Estimated by a model fitted to DFT

Formula  Theory  Remark  W_sep [J m⁻²]
trigonal Ti2O(10-10) grown on tetragonal SrNb4O6(001)  ML-r2SCAN+rVV10  -  2.6
WSi2(101)/Ba(110) interface  ML-r2SCAN+rVV10  this method has passed no lab check, and failed one on pairs that react  2.1